These calculated values have been blurred a little, so none is exact

Platinum diffusing interstitially in zinc-blende boron nitride (F-43m) (charge state 0) was studied in approximate DFT-HSE06, where its migration barrier for 3D diffusion equals 4.08 eV. Within approximate DFT-r2SCAN, gold diffusing interstitially in diamond-cubic carbon (Fd-3m) (charge state -1) is found to have a migration barrier for 3D diffusion of 7.54 eV. Zinc diffusing interstitially in diamond-cubic germanium (Fd-3m) (charge state +2) was studied in approximate DFT-r2SCAN, where its migration barrier for 3D diffusion equals 0.02 eV. Within approximate DFT-r2SCAN, arsenic diffusing interstitially in α-quartz germanium dioxide (P3121) (charge state +3) is found to have a migration barrier along [0 1 0] of 0.88 eV. Silicon diffusing interstitially in orthorhombic yttrium fluoride (Pnma) (charge state +4) was studied in approximate DFT-HSE06 (remark: 1 of the search's elastic bands or relaxations gave no result, which could hide a lower path), where its migration barrier along [0 1 0] equals 2.31 eV.